Approximate values from a learned model for possibly hypothetical materials (not simulated directly).

Task: estimate the ML-r2SCAN+rVV10 result for Ag2 In1 Zn1 in Fm-3m, #225.
Answer: shear modulus of elasticity 18 GPa

Q: What does ML-r²SCAN give for the (10-10) surface plane of Ge2 O9 Sn1 Sr3 in P-3m1, #164?
A: The VBM depth below vacuum is 6.4 eV.

Task: estimate the ML-r2SCAN+rVV10 with HSE06 band edges result for R-3 Pd<sub>20</sub>Te<sub>7</sub>(10-11)/I-42d CaGeN<sub>2</sub>(001) (remark: this method failed a lab check).
Answer: Schottky barrier to the conduction band 2.7 eV

Q: What does ML-r²SCAN give for Ag1 H1 O4 W1 in R-3, #148?
A: The shear modulus of elasticity is 8 GPa.